Calculated results with some random noise added

* HfO2 [Pca21], Al on Hf's site next to Zr on Hf's site: approximate HSE binding energy E<sub>b</sub> (neutral pair from neutral constituents, positive = bound) -0.07 eV